ML estimates for known or invented materials (not calculations)

We ran ML-r2SCAN+U on NiO₂Sr (space group #15) and found that its E-modulus is 99 GPa.
We ran ML-r2SCAN+rVV10 on AgAuSn2Se4 (space group Fmm2) and found that its imaginary part of the interband dielectric function at 5 eV is 9.0.
We ran ML-r2SCAN on Cu₂Ni₁₃S₁₆Sb₃U₃ (space group #129) and found that its spontaneous magnetization is 0.014 T.
We ran ML-r2SCAN on As₄BaBe₄Rh (space group #62) and found that its zero-point energy is 48.5 meV/atom.
We ran ML-r2SCAN+SOC on BiO₆PSe (space group #15) and found that its Eg (r2SCAN+SOC) is 3.65 eV.
When Ni2CuZn4 (space group I4/mmm) is calculated with ML-r2SCAN, the volumetric mass density is 8.03 g cm⁻³.
We ran ML-r2SCAN on Sc2Cd4Cu2Rh2S11 (space group P-43m) and found that its average LO phonon energy is 30.7 meV.
When Zn5Ru (space group Cmmm) is calculated with ML-r2SCAN, the rms Fermi velocity ⟨v_F²⟩^(1/2) is 6.02 ×10⁵ m/s.
When Hf7MoP4 (space group I-4) is calculated with ML-r2SCAN, the imaginary part of the interband dielectric function at 0.75 eV is 48.5.
We ran ML-r2SCAN on Rb₄S₅W (space group #11) and found that its volumetric mass density is 3.41 g cm⁻³.
When Cu₅Ga₂Ir₇Sb₃Zn₃ (space group #166) is calculated with ML-r2SCAN, the C12 is 140 GPa.
We ran ML-r2SCAN on Ba2In2Ga (space group C2/m) and found that its imaginary part of the interband dielectric function at 1.5 eV is 18.4.
When Au₃PdSn₄Sr₂ (space group #115) is calculated with ML-r2SCAN, the spectral reflectance R(λ) at 650 nm is 60.7 %.
When CuNa₂P (space group #194) is calculated with ML-r2SCAN, the average interband ε₂ between 800 and 2500 nm is 0.4.
When Ta3Mo2Ir (space group P4/mmm) is calculated with ML-r2SCAN, the ρλ product along the best axis is 11.3 ×10⁻¹⁶ Ω m².
When BeO₆TeTi (space group #163) is calculated with ML-r2SCAN, the ab-plane effective electron mass is 0.94 mₑ.